Rough figures, taken from calculations and perturbed at random.

With the approximate DFT (r2SCAN) functional, the segregation energy from bulk Si for Cl_i at the Ge/Si(001) heterointerface (impurity sheet density 1.69×10¹⁴ cm⁻²) (remark: another sort of site lies lower) works out to about -0.04 eV.
In approximate hybrid DFT (HSE06), the segregation energy from bulk Ge associated with Cu (interstitial) at the boundary between the GaAs layer and the underlying Ge(001) (impurity sheet density 1.55×10¹⁴ cm⁻²) (remark: another sort of site lies lower) is -0.07 eV.
Within approximate hybrid DFT (HSE06), the segregation energy from bulk Ge for Zn_Ge at the GaAs/Ge(001) heterointerface (impurity sheet density 1.55×10¹⁴ cm⁻²) comes to -0.72 eV.
Density functional theory with approximate hybrid DFT (HSE06) puts the ΔE$_{seg}$ (GaN bulk → interface) for substitutional Sc on the Al or Ga site at the AlN/GaN(0001) heterointerface (impurity sheet density 2.85×10¹⁴ cm⁻²) at -0.1 eV.
The table lists the approximate DFT (r2SCAN) segregation energy from bulk Ge for Cl_i at the Ge/Si(111) heterointerface (impurity sheet density 1.95×10¹⁴ cm⁻²) (remark: another sort of site lies lower) as 0.00 eV.
In approximate DFT (r2SCAN), the ΔE$_{seg}$ (In$_{0.5}$Al$_{0.5}$As bulk → interface) associated with substitutional Zn on the Al or In site at the In$_{0.5}$Al$_{0.5}$As/InP(001) heterointerface (impurity sheet density 0.72×10¹⁴ cm⁻²) is -0.1 eV.
Question: For substitutional Si on the Ga or In site at the In$_{0.25}$Ga$_{0.75}$As/GaAs(001) heterointerface (impurity sheet density 1.56×10¹⁴ cm⁻²), what is the ΔE$_{seg}$ (In$_{0.25}$Ga$_{0.75}$As bulk → interface) in approximate hybrid DFT (HSE06)? Answer: 0.01 eV.
The table lists the approximate DFT (r2SCAN) ΔE$_{seg}$ (GaAs bulk → interface) for Te in place of As at the interface of In0.25Ga0.75As on GaAs(001) (1.56×10¹⁴ per cm²) as about -0.07 eV.
Estimated ΔE$_{seg}$ (In$_{0.5}$Al$_{0.5}$As bulk → interface) for In$_{0.5}$Al$_{0.5}$As on (001) In$_{0.5}$Ga$_{0.5}$As with Se substitution for As at the interface (impurity sheet density 1.44×10¹⁴ cm⁻²) (approximate DFT (r2SCAN)): about -0.2 eV.
Next is N in place of Ge or Si at the interface of Si0.5Ge0.5 on Ge(001) (1.55×10¹⁴ per cm²) (remark: another sort of site lies lower; the alloy is an ordered stand-in), where approximate DFT (r2SCAN) puts the segregation energy from bulk Ge at about -0.41 eV.
In approximate DFT (r2SCAN), the segregation energy from bulk Si associated with Br as an interstitial at the interface of GaP on Si(001) (0.84×10¹⁴ per cm²) is 0.37 eV.
[approximate DFT (r2SCAN)] The ΔE$_{seg}$ (Si$_{0.75}$Ge$_{0.25}$ bulk → interface) for O as an interstitial at the interface of Si0.75Ge0.25 on Si(110) (0.6×10¹⁴ per cm²) (remark: the alloy is an ordered stand-in) is 0.0 eV.
Property: segregation energy from bulk Si; system: S incorporated on Ge or Si sites at the boundary between the Si$_{0.75}$Ge$_{0.25}$ layer and the underlying Si(001) (impurity sheet density 0.84×10¹⁴ cm⁻²) (remark: the alloy is an ordered stand-in); approximate DFT (r2SCAN) value: -0.10 eV.
Applied to Pb in place of Ge or Si at the interface of Ge on Si0.25Ge0.75(001) (0.79×10¹⁴ per cm²) (remark: the alloy is an ordered stand-in), approximate DFT (r2SCAN) gives the segregation energy from bulk Ge as -0.04 eV.
Next is Mg in place of Ga or In at the interface of In0.25Ga0.75As on GaAs(001) (1.56×10¹⁴ per cm²), where approximate DFT (r2SCAN) puts the ΔE$_{seg}$ (GaAs bulk → interface) at about -0.3 eV.
For the ΔE$_{seg}$ (GaN bulk → interface) of H as an interstitial at the interface of In0.25Ga0.75N on GaN(0001) (0.95×10¹⁴ per cm²), approximate DFT (r2SCAN) yields about -0.6 eV.
